Surrogate-model predictions

Interstitial antimony ($\mathrm{Sb_{i}}$) diffusion in garnet Al$_{5}$O$_{12}$Y$_{3}$ (triply positive) was studied in surrogate hybrid DFT (HSE06), where its migration barrier equals 1.4 eV.
Cu migration by the interstitial mechanism in ZnO (P63mc) (wurtzite, charge +2) was studied in ML-estimated DFT (r2SCAN), where its migration barrier equals 0.52 eV.
Within surrogate DFT (r2SCAN), interstitial tantalum ($\mathrm{Ta_{i}}$) diffusion in β-Ga$_{2}$O$_{3}$ (singly positive) is found to have a migration barrier of 1.26 eV.
Within ML-estimated DFT (r2SCAN), interstitial phosphorus ($\mathrm{P_{i}}$) diffusion in hexagonal La$_{2}$O$_{3}$ (singly positive) is found to have a migration barrier of 1.22 eV.
Interstitial gold ($\mathrm{Au_{i}}$) diffusion in monoclinic O$_{2}$Zr (singly positive) was studied in ML-hybrid DFT (HSE06), where its migration barrier equals 2.35 eV.
Within surrogate DFT (r2SCAN), vanadium migration by the vacancy mechanism in SiC (F-43m) (3C, on C's site, paired with a vacancy of C, charge +2) is found to have a migration barrier of 5.84 eV.